Estimates, from a fitted model

For each compound: ML-estimated E_g [eV]; ML-estimated Debye temperature [kelvins]; ML-estimated incompressibility [gigapascals]
Sr8CaCu4P3S24: 2.21 278 49.3
Ag$_{3}$Tl$_{2}$S$_{7}$Sb$_{3}$: 1.89 155 24.1
Ho$_{4}$FeBi$_{2}$S$_{10}$: 0.96 247 63
Sr$_{0.3}$Ca$_{0.7}$Se: 3.86 299 51
YKTe$_{2}$: 2.44 200 29.7
In0.86Ga0.14P: 1.54 315 71
Ba$_{2}$As$_{1.3}$Bi$_{0.7}$Se$_{5}$: 1.23 191 34.8
Cu$_{0.4}$Zn$_{0.6}$Cr$_{2}$S$_{4}$: 1.39 366 93
NaVCuO$_{4}$: 2.00 429 70
Sc$_{0.9}$S$_{0.1}$C$_{8}$O$_{5}$: 3.21 325 24.7
PrAg(WO₄)₂: 3.39 295 106
K3WClO4: 5.14 224 26.3
LiV7PH7Cl2O: 1.70 469 79
CdSe$_{0.61}$O$_{0.39}$: 1.50 191 67
Al$_{0.85}$In$_{0.15}$N: 4.56 769 187
Ga$_{2}$TeH$_{6}$I$_{2}$: 3.64 134 9.9
CeBrO: 3.09 254 53
Cu2PtGeO4: 1.59 316 124
AsIr2C6Cl7O6: 3.20 163 10.3
V$_{0.5}$As$_{0.5}$SeO$_{4}$: 2.56 364 41.2
Rb$_{1.96}$K$_{0.04}$TaCuS$_{4}$: 2.87 170 19.2
Lu(GaS$_{2}$)$_{3}$: 2.95 280 51
Fe0.9Co0.1P2: 0.28 735 160
NaYSe$_{2}$: 3.23 267 40.9